Formula & Space group & System & Theory & Remark & Result \\
\hline
amorphous Sb26Si8As21Te45 & - & - & ML-r2SCAN with HSE06's shift & a learned potential made the glass; this method failed a lab check & predicted optical gap E_opt from Tauc extrapolation 0.69 eV \\
face-centered cubic Zn & - & single gallium impurity atom & ML-r2SCAN & - & solution enthalpy referenced to the pure solute element 0.18 eV \\
amorphous SiO₂/HfO₂ interface modified by an oxide layer of 50 at.% Nd and 50 at.% Zr on a cation basis & - & - & ML-r2SCAN & a learned potential made the glass; this method failed a lab check; the HfO2 is largely crystalline & change in threshold voltage -0.350 V \\
Fm-3m Li2O(111) on R-3c GaF3(01-12) & - & - & ML-r2SCAN+rVV10 with HSE06 band edges & - & valence band lineup (film measured from the substrate) 6.15 eV \\
monolayer ZrS2 on Cr(110) & - & - & ML-r2SCAN+rVV10 & - & unrelaxed separation energy per unit area 2.90 J/m^2 \\
NaCuS2 & Cmcm & (110) surface, from the bulk band edges & ML-HSE06 & - & ionization energy 4.93 eV \\
Hf2NiN & P4/mmm & - & ML-r2SCAN & - & predicted Eg 0.00 eV \\
Pt-In-Sn compound Pt₄InSn & #215 & - & ML-r2SCAN & - & rigidity modulus 44.7 GPa \\
TlBaF₃ (thallium barium fluoride) & #140 & - & ML-r2SCAN & - & rigidity modulus 15.1 GPa \\
C₇H₈CuN₄S₂ & #2 & - & ML-r2SCAN+rVV10 & - & bulk modulus K 15.6 GPa \\
Ge/Al0.6875Ga0.3125As0.875P0.125 on Ge(110) & - & - & ML-HSE06 + SOC & this method failed a lab check & valence band lineup (first layer measured from the second layer) 1.10 eV \\
AlN (0001̄)/WC interface & - & - & ML-r2SCAN with HSE06 band edges & this method failed a lab check & Schottky barrier Φn 2.57 eV \\
Ag₂ZnMnO₄ (silver zinc manganese oxide) & #10 & - & ML-r2SCAN+U & - & mh 1.23 m_0 \\
amorphous Tm₀.₉Y₀.₁O₁.₅ gate dielectric on GaN & - & - & ML-r2SCAN with hybrid band edges & a learned potential made the glass; this method failed a lab check; 4f levels left out & conduction band lineup (insulator measured from the semiconductor) 1.34 eV \\
junction between SrSnO₃ and YScO₃ on CaZrO₃(001) & - & - & an ML model of a dielectric-dependent hybrid + SOC & this method failed a lab check & conduction band lineup (second layer measured from the first layer) 3.01 eV \\
monolayer WSe2 on Td-MoTe2 & - & - & ML-r2SCAN+rVV10 & - & unrelaxed separation energy per unit area 0.27 J/m^2 \\